GeTeSe glass (atomic ratio Ge:Te:Se = 49:29:22) by ML-r2SCAN+D3 (remark: a learned potential made the glass) -> estimated band gap Eg excluding band-tail states 1.1 eV
orthorhombic KAuO2 (011) on top of cubic ScN (100) by ML-r2SCAN+rVV10 (remark: this method failed a lab check) -> ideal work of separation 0.7 J m⁻²